At the ML-r²SCAN level, La2CuSi2 (C2/m) shows a plasma frequency of 1.86 eV.